Surrogate-model predictions

3C-carborundum (space group F-43m), B_C-Sn_C
functional: ML-estimated HSE06 hybrid DFT
remark: shallow levels aren't counted
transition level above valence band (+1/0): 1.05 eV